Q: What does ML-DFT (r2SCAN) give for Co and Fe on each other's sites in Fe3Co13 (R3c) (charge: 0)?
A: The total energy change on exchanging the positions of two nearby atoms is -0.09 eV.

Q: What does ML-HSE06 on a learned potential's paths give for oxygen vacancy (Vac_O) diffusion in Cu₄Fe₂O₅ (Pc, #7) (ion charge: -2, path: the easiest)?
A: The activation energy for migration is 0.76 eV.

Task: estimate the ML-HSE06 with spin–orbit coupling result for the AlAsSb (Sb fraction 0.3125)–GaSb heterointerface, coherently strained to (110)-oriented InP (remark: this method failed a lab check).
Answer: VBO (first layer relative to the second layer) -1.04 eV

Task: estimate the ML-r²SCAN with HSE06 band edges result for a substitutional fluorine impurity at the oxygen site in YNbO₄ (C2/c, #15) (remark: further charges may be stable).
Answer: E(+1/0) - E_VBM 4.07 eV

Task: estimate the ML-DFT (r2SCAN) result for Ta2MoO7 (P21/c).
Answer: predicted electronic band gap 0.00 eV

Task: estimate the ML-r²SCAN+D4 result for the (101̄) surface plane of Li₂HfI₆ (P2₁/c, #14).
Answer: surface energy per unit area 0.14 J m⁻²

Q: What does ML-r²SCAN with HSE06's shift give for amorphous zirconium niobium oxide (Nb/(Zr+Nb) = 0.16) (remark: a learned potential made the glass; this method failed a lab check)?
A: The predicted Tauc bandgap Eg is 4.49 eV.

Task: estimate the ML-DFT (r2SCAN) result for Dy₂SiO₄S (P1̄, #2).
Answer: static dielectric constant 14.8

Q: What does ML-r²SCAN and r²SCAN+rVV10 give for TlBiCdTe3 (Cmcm)?
A: The electronic part of the relative permittivity (εel) is 15.8.

Q: What does ML-r²SCAN+U give for SrCe₃Ti₁₀Mn₄O₂₈ (I4̄2m, #121)?
A: The bulk modulus is 181 GPa.

Task: estimate the ML-r²SCAN+U result for In₂CrO₅ (Pna2₁, #33) (at 300 K).
Answer: kL (no isotope scattering) 5.2 W m-1 K-1

Q: What does ML-r²SCAN+rVV10 give for a La(001)/LaB₆(111) stack (remark: this method failed a lab check)?
A: The ideal work of separation is 1.99 J m⁻².

Task: estimate the ML-DFT (r2SCAN) result for Ba₅Ge₂P₉N₂₁ (C2/m, #12) (at 300 K).
Answer: kL (no isotope scattering) 6.9 W m-1 K-1

Q: What does ML-hybrid DFT (HSE06) give for MgSi₂B₆ (R3m, #160)?
A: The predicted electronic band gap is 1.72 eV.

Q: What does ML-DFT (r2SCAN) give for the (011̄6) surface plane of Ca₂Au₆Ga (P3̄m1, #164)?
A: The surface energy per unit area is 0.78 J m⁻².

Task: estimate the ML-DFT (r2SCAN) result for Li2Mg2ScInF12 (P-1).
Answer: valence-band hole effective mass 19.9 m_e

Task: estimate the ML-r²SCAN+rVV10 result for C₉H₁₅NO (P2₁, #4).
Answer: G 5.6 GPa

Task: estimate the ML-r²SCAN with HSE06 band edges result for ScRh in contact with AlGaSb₂(110) (remark: this method failed a lab check).
Answer: n-type barrier height 0.34 eV

Task: estimate the ML-r²SCAN with HSE06 band edges result for hydrogen in an interstitial position in Ba₄MgGe₂N₆ (Fddd, #70) (in the growth that favours it most) (remark: further charges may be stable).
Answer: formation energy (EF = Eg/2) 0.45 eV

Q: What does ML-DFT (r2SCAN) give for YPt₂PGe (R3̄c, #167)?
A: The bulk modulus is 147 GPa.

Q: What does ML-r²SCAN with HSE06 band edges give for a substitutional aluminum impurity at the sulfur site in Y₂MnS₄ (Fd3̄m, #227) (remark: further charges may be stable)?
A: The E(0/-1) - E_VBM is 2.34 eV.

Q: What does ML-r²SCAN+rVV10 give for an Ir₂Si(001)/Ag₂O₃(110) junction (remark: this method failed a lab check)?
A: The ideal work of separation is 5.47 J m⁻².

Q: What does ML-DFT (r2SCAN) give for amorphous Mo–Ta–Ti alloy (54 at.% Mo, 33 at.% Ta and 13 at.% Ti) (remark: a learned potential made the glass; the modulus is about 15% above a fully relaxed glass's)?
A: The E is 140 GPa.

Q: What does ML-r²SCAN with HSE06 band edges give for a substitutional magnesium impurity at the dysprosium site in Dy₂ZnS₄ (Pnma, #62) (remark: further charges may be stable; 4f levels left out)?
A: The E(0/-1) - E_VBM is 0.42 eV.